# Values estimated by a neural network for materials that may not exist (not calculations)

ML-r2SCAN+rVV10 gives Tl3SnHgI4Cl3 (P-1) a hole effective mass m_p* of 0.9 m_e.

ML-r2SCAN+rVV10 gives Au2ThBr4Cl2 (P42/mnm) a hole effective mass m_p* of 1.4 m_e.

ML-r2SCAN meta-GGA predicts that CsBi2CuS4 (Cmc21) has a hole effective mass m_p* of 1.6 m_e.

ML-r2SCAN+U gives La4FeAl3O12 (lanthanum iron aluminum oxide) (R-3) a hole effective mass m_p* of 4 m_e.